Rough figures, taken from calculations and perturbed at random

approximate HSE06 gives interstitial Cl diffusion in Al2O3 (C2/m) (θ-phase, charge +1) a migration enthalpy (along [0 1 0]) of 0.96 eV.
approximate HSE06 predicts that the 1NN complex of W substituting for Hf with the Si_Hf substitutional defect in monoclinic HfO2 (P21/c) has a binding energy (positive if they attract) (between neutral defects) of -0.23 eV.
approximate HSE06 gives the nearest-neighbour configuration of the Si_C substitutional defect and Ge substituting for Si in 4H-SiC (remark: Ge_Si–Si_C(0) can rearrange into a lower defect) a binding energy of the neutral pair of -0.48 eV.
approximate HSE06 gives the Al_Ge substitutional defect and the Al-on-Ge substitution side by side in rutile GeO2 (P42/mnm) a binding energy (positive if they attract) (Al_Ge(-1) + Al_Ge(0) → Al_Ge–Al_Ge(-1)) of 0.19 eV.